These calculated values have been blurred a little, so none is exact

SnO [P4/nmm], S_O + V_O complex carrying total charge +2, tetragonal / approximate r2SCAN / migration enthalpy (within the (0 0 1) plane): 0.64 eV
Si, B on interstitial sites in the +1 charge state, diamond-cubic / approximate r2SCAN / activation energy for migration (in all three dimensions): 0.62 eV
rhombohedral YOF, interstitial Ga carrying total charge +3 / approximate r2SCAN (remark: In r2SCAN a form with the displaced host atom further from the guest, or the host further rearranged, lies up to 0.4 eV below the lowest compact form; In r2SCAN the search met a form with two or more host atoms on other elements' sites, 2.1 eV under the path's top) / kinetic barrier to long-range diffusion (within the (0 0 1) plane): 2.06 eV
ZrSiO4 [I41/amd], F migration by the vacancy mechanism, zircon-type, on O's site, paired with a vacancy of O, charge +1 / approximate r2SCAN (remark: At the highest saddle the closed shell isn't the lowest electronic state) / migration energy (in all three dimensions): 4.62 eV
BAs [F-43m], chromium migration by the interstitial mechanism, zinc-blende, charge +1, unpaired electrons: 5 / approximate HSE06 / activation energy for migration (in all three dimensions): 1.66 eV
SiGe, ordered as zinc blende (the real alloy is random), Br_int [-1] / approximate HSE06 / migration barrier (in all three dimensions): 1.34 eV
MoS2 [P63/mmc], -1 state of N on S moving with a neighbouring V_S, bulk 2H, unpaired electrons: 2 / approximate r2SCAN / energy barrier for diffusion (excluding formation) (within the (0 0 1) plane): 2.4 eV
fcc Ir, Ir-site Sn with an adjacent Ir vacancy / approximate r2SCAN / migration barrier (in all three dimensions): 2.89 eV